At the ML-r2SCAN+rVV10 shifted to the HSE06 gap level, the mercury magnesium telluride Hg3MgTe4 (space group I-42m, #121) shows an optical birefringence (λ → ∞) of 0.008.
According to ML-r2SCAN+U shifted to the HSE06 gap, Co3MoO24P6Te2 (space group P1, #1) has an optical birefringence (λ → ∞) of 0.10.
According to ML-r2SCAN+U shifted to the HSE06 gap, the silver tin magnesium oxide Ag2Sn3Mg3O12 (space group P6_3/mmc, #194) has an optical birefringence (λ → ∞) of 0.21.
According to ML-r2SCAN+rVV10 shifted to the HSE06 gap, C10H14ZnP8O2 (space group P-1) has an optical birefringence (λ → ∞) of 0.14.
At the ML-r2SCAN+rVV10 shifted to the HSE06 gap level, S4Sb2Sr (space group P2_1/c, #14) shows an optical birefringence (λ → ∞) of 0.27.
According to ML-r2SCAN shifted to the HSE06 gap, CGa2O (space group P-4m2, #115) has an optical birefringence (λ → ∞) of 0.12.
At the ML-r2SCAN+rVV10 shifted to the HSE06 gap level, Ca4MgSTe4 (space group I4/mcm, #140) shows an optical birefringence (λ → ∞) of 0.011.
At the ML-r2SCAN shifted to the HSE06 gap level, Hg2Ge2O5 (space group Ccc2) shows an optical birefringence (λ → ∞) of 0.20.
According to ML-r2SCAN+rVV10 shifted to the HSE06 gap, H2MoS2 (space group Pmc2_1, #26) has an optical birefringence (λ → ∞) of 0.4.
According to ML-r2SCAN+rVV10 shifted to the HSE06 gap, the magnesium hafnium chloride MgHfCl6 (space group P-31c, #163) has an optical birefringence (λ → ∞) of 0.021.
At the ML-r2SCAN+rVV10 shifted to the HSE06 gap level, KLaS2 (space group R-3m) shows an optical birefringence (λ → ∞) of 0.11.